Estimates, from a fitted model

Moreover, tetragonal KHI2Br12 (I4/mcm) has an ML-estimated unit-cell parameter c of 9.60 Å. Moreover, tetragonal LiCs2H6N3 (P42/m) has an ML-estimated unit-cell parameter c of 1.700 Å. Moreover, hexagonal Ca5Re3PO18 (P63cm) has an ML-estimated unit-cell parameter c of 9.88 Å.